Output of a DFT surrogate for materials that may not exist (not first-principles results).

compound	method	mass density (ρ) [g/cm³]
a-Si23.6Mg8.1Y5.2O63.1	an ML model of a learned potential	2.82
a-Si30Sr7O54.8N8.2	an ML model of a learned potential	2.81
amorphous Al45Si41La14 oxynitride with 36% N	an ML model of a learned potential	3.53
amorphous As22Si9Ga12Te57	an ML model of a learned potential	4.99
amorphous As71Sc16Mg13 oxynitride with 15% N	an ML model of a learned potential	3.90
amorphous Al60Sc19Se16Sr5 oxide	an ML model of a learned potential	3.41
a-Si25.8Mg7.6Y2.9O63.6	an ML model of a learned potential	2.58
amorphous As22Ga16S62	an ML model of a learned potential	3.06
amorphous gallium-silicon-selenium-sulfur (29 at.% Ga, 18 at.% Si, 29 at.% Se and 24 at.% S)	an ML model of a learned potential	3.55
a-Si33.5Y3.3O45.5N17.7	an ML model of a learned potential	2.76
amorphous arsenic-antimony-selenium (27 at.% As, 26 at.% Sb and 47 at.% Se)	an ML model of a learned potential	4.89
a-Si23.7Sr14.5O61.8	an ML model of a learned potential	3.21
a-Si22Y7.4Ta4.4O66.2	an ML model of a learned potential	3.55
a-Si26.1Al8.7O65.2	an ML model of a learned potential	2.28
amorphous Ga18As19Si13S50	an ML model of a learned potential	2.92
a-Ga36.1Sr4.9O59	an ML model of a learned potential	4.24
a-Ti18.7Ga17.9Sr4.1O41.6N17.8	an ML model of a learned potential	4.49
amorphous Ge17Sb12Se71	an ML model of a learned potential	4.36
amorphous germanium-arsenic-selenium-sulfur (15 at.% Ge, 38 at.% As, 13 at.% Se and 34 at.% S)	an ML model of a learned potential	3.54
a-Si16.7Sc10.7Al6.7La5.6O45.2N15.1	an ML model of a learned potential	3.67
a-Al17.6Si14.6Sr6.1O61.7	an ML model of a learned potential	2.88
amorphous germanium-arsenic-tellurium (3 at.% Ge, 6 at.% As and 91 at.% Te)	an ML model of a learned potential	5.76
a-Al23.4Mg9.3Si7.7O59.7	an ML model of a learned potential	2.75
a-Si29.9Mg4.5Y3.4O47.9N14.3	an ML model of a learned potential	2.80